Surrogate-model predictions for possibly hypothetical materials (not calculations)

## Nb$_{12}$In$_{3}$Al [No. 47]
ML-r²SCAN results
bulk modulus: 163 GPa

## BaTa2Si4O14 [Cmm2]
ML-r²SCAN results
bulk modulus: 114 GPa